Task: estimate the ML-r2SCAN result for Ca9In6Co2AgPd6 (P-3m1).
Answer: density of states at the Fermi level 0.450 per eV per atom

Task: estimate the ML-r2SCAN result for HfTiPd (P6<sub>3</sub>/mmc, no. 194).
Answer: minimum unscreened plasma frequency 2.85 eV

Q: What does ML-r2SCAN give for Gd<sub>2</sub>YSc<sub>3</sub>Al<sub>3</sub> (P6<sub>3</sub>/mmc, no. 194)?
A: The ρ × λ (worst axis) is 33.3 ×10⁻¹⁶ Ω m².

Q: What does ML-r²SCAN+rVV10 give for Ra<sub>4</sub>Ir<sub>3</sub>Pt<sub>2</sub>Se<sub>6</sub> (P-43n, no. 218)?
A: The V/N is 26.4 Å^3/atom.

Q: What does ML-r²SCAN+rVV10 give for NiAs<sub>2</sub>Se<sub>6</sub> (P1, no. 1)?
A: The hydrostatic pressure coefficient of the energy gap is -131 meV/GPa.

Q: What does ML-r2SCAN give for AgCu<sub>3</sub>F<sub>7</sub> (C2/c, no. 15)?
A: The longitudinal elastic wave velocity (v<sub>l</sub>) is 4.06 km s⁻¹.

Q: What does ML-r2SCAN give for Mn<sub>2</sub>Pt (C2/m, no. 12)?
A: The reflectance at a wavelength of 633 nm is 55.0 %.

Q: What does ML-r2SCAN give for AcSmAs2O8 (C2) (at 300 K)?
A: The isochoric heat capacity per unit volume is 2.16 MJ/(m³ K).

Task: estimate the ML-r2SCAN result for CoScS<sub>3</sub> (Pnma, no. 62).
Answer: r2SCAN band gap without spin-orbit coupling 0.55 eV

Task: estimate the ML-r²SCAN shifted to the HSE06 gap result for Ca<sub>2</sub>Zr<sub>3</sub>AgSeN<sub>5</sub> (P4/mmm, no. 123).
Answer: index of refraction at 589 nm for light polarized perpendicular to the c-axis 3.23

Task: estimate the ML-r2SCAN result for BaMgIn<sub>2</sub> (Cmcm, no. 63).
Answer: daylight transmittance of a 10 nm film 22.5 %

Q: What does ML-r2SCAN give for Sc6AuSn2 (Immm)?
A: The interband imaginary permittivity ε″ at 5 eV is 8.09.

Task: estimate the ML-r2SCAN result for Ba2HoIrO6 (#225).
Answer: density of states at the Fermi level 0.301 per eV per atom

Q: What does ML-r²SCAN+U and HSE06 give for Hf3ZrMo2O12 (Cm)?
A: The position of the strongest infrared absorption band is 390 cm^-1.

Task: estimate the ML-r²SCAN+U result for K<sub>4</sub>Li<sub>2</sub>Ni<sub>3</sub>O<sub>6</sub> (I4/mmm, no. 139).
Answer: ρ 3.27 g/cm3

Task: estimate the ML-r²SCAN+rVV10 with HSE06 band edges result for Li on S's site in LiGeBS4 (I-4) (remark: further charges may be stable).
Answer: charge-state transition level (1+/0) under the CBM 1.77 eV

Q: What does ML-r2SCAN give for Mg<sub>3</sub>BeON<sub>2</sub> (P4/mmm, no. 123)?
A: The conduction-band effective mass along c is 0.34 m0.

Task: estimate the ML-r2SCAN result for Rb2TaF7 (P21/c).
Answer: ΔE<sub>f</sub> with SOC -3.48 eV atom⁻¹

Task: estimate the ML-r2SCAN result for Gd2Zn5Pt3 (Ibam).
Answer: interband imaginary permittivity ε″ at 1.5 eV 23.4

Task: estimate the ML-r2SCAN result for BaSr<sub>2</sub>Ac<sub>3</sub>Sc<sub>3</sub>O<sub>12</sub> (I4mm, no. 107).
Answer: ΔE<sub>f</sub> with SOC -3.57 eV atom⁻¹

Q: What does ML-r2SCAN give for ordered Ca<sub>0.5</sub>Sr<sub>0.5</sub>Dy<sub>5</sub> (Pmmm, no. 47)?
A: The Re ε<sub>r</sub> at 633 nm wavelength is -3.1.

Q: What does ML-r2SCAN give for La<sub>2</sub>Pd<sub>12</sub>As<sub>7</sub> (P-3, no. 147)?
A: The reflectance at a wavelength of 550 nm is 47.4 %.

Q: What does ML-r²SCAN+U shifted to the HSE06 gap give for CaMgH3BP2O10 (C2/c)?
A: The predicted absorption onset relative to the band gap is 0.652 eV.

Q: What does ML-r²SCAN+rVV10 give for the Hf-ended aluminium diboride-structured HfB<sub>2</sub>(0001)–Ni(001) interface (remark: this method failed a lab check)?
A: The work of adhesion (capped at twice the metal surface energy) is 5.5 J/m2.